ML-r2SCAN with HSE06 band edges predicts that Pt3Si on a Ga2AsP(001) substrate (remark: this method failed a lab check) has a p-type SBH of 0.68 eV.
ML-r2SCAN with HSE06 band edges gives ScRh on an α-Ga2O3(11-20) substrate (remark: this method failed a lab check) a p-type SBH of 4.36 eV.
ML-r2SCAN with HSE06 band edges gives Ho on an AlGaN2(0001) substrate (remark: this method failed a lab check; 4f levels left out) a p-type SBH of 2.92 eV.
ML-r2SCAN with HSE06 band edges gives Y3Au2 on InP(001) (remark: this method failed a lab check) a p-type SBH of 1.27 eV.
ML-r2SCAN with HSE06 band edges gives PtTe on a 3C-SiC(001) substrate (remark: this method failed a lab check) a p-type SBH of 1.78 eV.
ML-r2SCAN with HSE06 band edges gives Pd5B2 on AlGaSb2(001) (remark: this method failed a lab check) a p-type SBH of 0.33 eV.
ML-r2SCAN with HSE06 band edges gives Au3Cu on InGaAs2(001) (remark: this method failed a lab check) a p-type SBH of 0.40 eV.
ML-r2SCAN with HSE06 band edges gives V2AlC on a diamond(001) substrate (remark: this method failed a lab check) a p-type SBH of 1.27 eV.
ML-r2SCAN with HSE06 band edges predicts that Au3Cu on an AlN(000-1) substrate (remark: this method failed a lab check) has a p-type SBH of 1.66 eV.
ML-r2SCAN with HSE06 band edges gives YGa2 on a CdTe(001) substrate (remark: this method failed a lab check) a p-type SBH of 1.08 eV.
ML-r2SCAN with HSE06 band edges gives Ni3Ge on a BP(001) substrate (remark: this method failed a lab check) a p-type SBH of 0.69 eV.
ML-r2SCAN with HSE06 band edges predicts that AuPb2 on a 6H-SiC(000-1) substrate (remark: this method failed a lab check) has a p-type SBH of 1.46 eV.
ML-r2SCAN with HSE06 band edges gives RuAl on α-Ga2O3(0001) (remark: this method failed a lab check) a p-type SBH of 4.25 eV.
ML-r2SCAN with HSE06 band edges predicts that V2C on a c-BN(110) substrate (remark: this method failed a lab check) has a p-type SBH of 2.72 eV.
ML-r2SCAN with HSE06 band edges gives PdSn4 on an InAlAs2(001) substrate (remark: this method failed a lab check) a p-type SBH of 0.76 eV.
ML-r2SCAN with HSE06 band edges gives ZrVSi on a Si(110) substrate, with segregated S (remark: this method failed a lab check) a p-type SBH of 0.75 eV.